Estimated by a model fitted to DFT

ML-HSE06 gives a complex of interstitial nitrogen and a vanadium interstitial defect in wurtzite aluminum nitride (space group P6₃mc) (remark: shallow levels aren't counted) a trap depth Ec − Et (3+/2+) of 5.31 eV. estimated HSE06 predicts that a lithium–nitrogen defect pair (Li(Mg)–Nᵢ) in B1 magnesium oxide (remark: shallow levels aren't counted) has a trap depth Ec − Et (2+/+) of 5.77 eV. surrogate HSE06 gives a silver–tin defect pair (Ag(Si)–Sn(Si)) in α-quartz silica (remark: shallow levels aren't counted) a trap depth Ec − Et (−/2−) of 4.36 eV. ML-HSE06 predicts that an iron–zirconium defect pair (Fe(Al)–Zr(Al)) in sapphire (alumina) (remark: shallow levels aren't counted) has a trap depth Ec − Et (2+/+) of 7.37 eV. estimated HSE06 predicts that a vacancy of Si next to interstitial Ge in zinc-blende SiGe (space group F-43m) (an ordered alloy) (remark: shallow levels aren't counted) has a trap depth Ec − Et (0/−) of 0.33 eV. estimated HSE06 predicts that a tungsten–vacancy defect pair (W(Sc)–V(O)) in cubic scandium oxide (remark: shallow levels aren't counted) has a trap depth Ec − Et (2+/+) of 2.2 eV. surrogate HSE06 gives a carbon–silicon defect pair (C(Hf)–Si(Hf)) in ferroelectric orthorhombic hafnium oxide (remark: shallow levels aren't counted) a trap depth Ec − Et (4−/6−) of 0.59 eV. surrogate HSE06 gives a sulfur–manganese defect pair (S(Si)–Mnᵢ) in diamond cubic silicon (remark: shallow levels aren't counted) a trap depth Ec − Et (+/0) of 0.11 eV.